* Ga4SnAs2Se [I-42m], (100) surface, from the bulk band edges: ML-r²SCAN+rVV10 ionization energy 4.95 eV
* Hg₃In₂Sb₄Zn₃ [P1̄, No. 2]: ML-r2SCAN plasma energy 2.86 eV
* Bi(0001) on Ca-terminated CaTiO₃(010) (orthorhombic perovskite type): ML-r²SCAN+rVV10 (remark: this method failed a lab check) interfacial work of separation 0.37 J m-2
* Be₁₀Po₂Rb₂Te₁₃ [I4̄m2, No. 119]: ML-HSE06 predicted bandgap energy 1.14 eV
* Ga₀.₅Al₀.₅As₀.₈₇₅P₀.₁₂₅/InP heterojunction (substrate: GaAs(001)): ML-HSE06+SOC (remark: this method failed a lab check) CBM of InP relative to Ga₀.₅Al₀.₅As₀.₈₇₅P₀.₁₂₅ -0.50 eV
* amorphous SiO2/HfO2 with an oxide layer of 75% Eu and 25% Pb: ML-r2SCAN (remark: a learned potential made the glass; this method failed a lab check; the HfO2 is largely crystalline) threshold voltage shift -0.570 V
* CrN₆Sr₂W [P2₁/c, No. 14], Sr–W antisite pair, charge: 0: ML-r2SCAN swap energy ΔE_swap for two nearby atoms 4.59 eV
* In0.8125Al0.1875As0.625P0.375/Al0.25Ga0.75P0.1875Sb0.8125 on InP(110): ML-HSE06+SOC (remark: this method failed a lab check) VBM of In₀.₈₁₂₅Al₀.₁₈₇₅As₀.₆₂₅P₀.₃₇₅ relative to Al₀.₂₅Ga₀.₇₅P₀.₁₈₇₅Sb₀.₈₁₂₅ -0.74 eV
* CuPd(110) on BaSO₄(001) (baryte type): ML-r²SCAN+rVV10 with HSE06 band edges electron injection barrier 4.41 eV
* C₂CrGa₂Ti₃ [P3m1, No. 156], (112̄0) facet: ML-r²SCAN+rVV10 E_vac − EF 3.68 eV
* amorphous Co92Zn8 oxide: ML-r²SCAN with HSE06's shift (remark: a learned potential made the glass; this method failed a lab check) predicted E_Tauc 3.60 eV
* S₃Sr [Aea2, No. 41], H in an interstitial position: ML-r²SCAN+rVV10 with HSE06 band edges (remark: further charges may be stable) (0/−) acceptor level above the valence band 0.36 eV